Surrogate-model predictions

Calculations on bcc K(111) on top of rock-salt InTe(111) with surrogate r²SCAN+rVV10 yield a work of separation of 1.22 J/m2.

With surrogate r²SCAN+rVV10, we obtain for α-Ti3SiC2(0001) on top of hexagonal GaN(10-10) (remark: this method failed a lab check: work of separation) a work of separation of 4.02 J/m2.

With surrogate r²SCAN+rVV10, we obtain for Pnma Ca2GeO4(010) on P21/m HfSe3(001) a work of separation of 0.34 J/m2.

Calculations on CrB-type TaB(001) on top of monoclinic Zn2V2O7(021) with surrogate r²SCAN+rVV10 (remark: this method failed a lab check: work of separation) yield a work of separation of 2.86 J/m2.

Calculations on tetragonal ZnSnP2(100) on top of orthorhombic CaZrO3(010) with surrogate r²SCAN+rVV10 yield a work of separation of 0.72 J/m2.

Calculations on anti-ThCr2Si2-type Gd2BiO2(001) on top of anti-Ruddlesden–Popper Ca4Bi2O(001) with surrogate r²SCAN+rVV10 (remark: this method failed a lab check: work of separation) yield a work of separation of 0.9 J/m2.

With surrogate r²SCAN+rVV10, we obtain for cubic YZn(100) on top of B2 TiRe(100) a work of separation of 4.11 J/m2.

With surrogate r²SCAN+rVV10, we obtain for I-4 Zr3Te(100) on P63/mmc MnAs(10-10) a work of separation of 2.52 J/m2.

Calculations on MoSi2-type TaNi2(001) on top of bcc Ta(100) with surrogate r²SCAN+rVV10 yield a work of separation of 4.73 J/m2.

With surrogate r²SCAN+rVV10, we obtain for tetragonal Zr2Ni(110) on top of hexagonal YCu5(11-21) a work of separation of 3.21 J/m2.

With surrogate r²SCAN+rVV10, we obtain for the CuZn(110)/antifluorite-type Na2O(111) interface (remark: this method failed a lab check: a work of adhesion's change between two substrates) a work of separation of 0.74 J/m2.

With surrogate r²SCAN+rVV10, we obtain for cubic FeRh(100) on top of perovskite SrBiO3(011) (remark: this method failed a lab check: work of separation) a work of separation of 3.46 J/m2.

With surrogate r²SCAN+rVV10, we obtain for the Ni(001)/orthorhombic perovskite-type LaScO3(010) interface (remark: this method failed a lab check: a work of adhesion's change between two substrates) a work of separation of 1.69 J/m2.

Calculations on hexagonal Nb3Se4(11-20) on top of cubic Mo3Ge(111) with surrogate r²SCAN+rVV10 yield a work of separation of 2.21 J/m2.

Calculations on orthorhombic RuB2(001) on top of antifluorite Li2O(111) with surrogate r²SCAN+rVV10 (remark: this method failed a lab check: work of separation) yield a work of separation of 1.52 J/m2.

Calculations on bcc K(110) on top of tetragonal MoSi2(001) with surrogate r²SCAN+rVV10 yield a work of separation of 1.01 J/m2.